Neural-network predictions for known or invented materials (not first-principles results).

Q: What does ML-r2SCAN+rVV10 give for tetragonal TaP(101) grown on cubic BAs(110) (remark: this method failed a lab check)?
A: The interfacial work of separation is 2.15 J/m2.

Task: estimate the ML-DD-RSH-CAM result for a Nb_Ga center in VGaO4 (Cmcm, #63) (remark: further charges may be stable).
Answer: (+/0) defect level above the top of the valence band 4.29 eV

Q: What does ML-r2SCAN+rVV10 give for SrCuSbSe3 (P21/m)?
A: The bulk modulus K is 48.0 GPa.

Task: estimate the ML-DFT (r2SCAN) result for Ga2CaGeN4 (I-42m, #121).
Answer: electronic part of the relative permittivity (ε_el) 5.54

Task: estimate the ML-r2SCAN+rVV10 result for trigonal Sc2C(01-11) grown on tetragonal Ga2Te5(101) (remark: this method failed a lab check).
Answer: interfacial work of separation 1.94 J/m2

Q: What does ML-DFT (r2SCAN) give for amorphous SiO2/HfO2 with a mixed-oxide dipole layer (75% W, 25% Ta) (remark: a learned potential made the glass; this method failed a lab check; the HfO2 is largely crystalline)?
A: The V_t shift is -0.216 V.

Task: estimate the ML-r2SCANh result for NiCo6Fe2O12 (P1, #1).
Answer: estimated band-gap energy 1.51 eV

Q: What does ML-r2SCAN+U give for Co2SeO3F2 (Pnma, #62)?
A: The m_e* is 15.0 m_0.